Formula & Space group & System & Theory & Remark & Result \\
\hline
glassy Ga–U–As–Se (8 at.% Ga, 8 at.% U, 30 at.% As and 54 at.% Se) & - & - & ML-r²SCAN+D3 & a learned potential made the glass & formation energy -0.3 eV/atom \\
AgCu2NbSe4 & #111 & neutral vacant Nb site, μ_Nb at the Nb-rich limit & ML-r2SCAN meta-GGA & - & defect formation energy 5.1 eV \\